Estimates for ideal, clean interfaces

c-BN(110) with a TiB(001) overlayer | surrogate r2SCAN+rVV10 (remark: this method failed a lab check: work of separation) | W<sub>sep</sub> 2.1 J/m²
Ca<sub>2</sub>PI(10-14) with a Ta<sub>3</sub>B<sub>2</sub>(110) overlayer | surrogate r2SCAN+rVV10 (remark: this method failed a lab check: work of separation) | W<sub>sep</sub> 1.7 J/m²
YCuO<sub>2</sub>(11-20) with a Ba<sub>2</sub>ZrO<sub>4</sub>(001) overlayer | surrogate r2SCAN+rVV10 | W<sub>sep</sub> 1.4 J/m²
Ca<sub>3</sub>WO<sub>6</sub>(10-1) with an InGaAs<sub>2</sub>(112) [zincblende (110)] overlayer | surrogate r2SCAN+rVV10 | W<sub>sep</sub> 1.2 J/m²
P42/mnm TaO2(110) on P4mm PbTiO3(100) | surrogate r2SCAN+rVV10 (remark: this method failed a lab check: work of separation) | W<sub>sep</sub> 1.8 J/m²
C2/c Pd5B2(100) on R-3c InF3(01-12) | surrogate r2SCAN+rVV10 (remark: this method failed a lab check: work of separation) | W<sub>sep</sub> 1.1 J/m²
SrTiO<sub>3</sub>(100) with an YSe(100) overlayer | surrogate r2SCAN+rVV10 (remark: this method failed a lab check: work of separation) | W<sub>sep</sub> 2.5 J/m²
TiB(210) with a Co<sub>2</sub>MnGa(100) overlayer | surrogate r2SCAN+rVV10 | W<sub>sep</sub> 4.7 J/m²
HoAs(100) with a VN(100) overlayer | surrogate r2SCAN+rVV10 | W<sub>sep</sub> 1.4 J/m²
Na<sub>2</sub>Se(110) with an AgCd<sub>2</sub>GaS<sub>4</sub>(100) overlayer | surrogate r2SCAN+rVV10 | W<sub>sep</sub> 0.6 J/m²
Zr(10-11) with a Nb<sub>2</sub>GaC(0001) overlayer | surrogate r2SCAN+rVV10 | W<sub>sep</sub> 4.3 J/m²
Im-3m Fe(110) on P-6m2 WN(0001) | surrogate r2SCAN+rVV10 | W<sub>sep</sub> 6 J/m²